# Machine-learning estimates for real and hypothetical materials (not calculations)

According to ML-r²SCAN+U, monoclinic Ba<sub>2</sub>FeTeO<sub>6</sub> in C2/m (evaluated at temperature T = 300 K) has a κ<sub>lat</sub> without phonon-isotope scattering of 2.55 W m-1 K-1.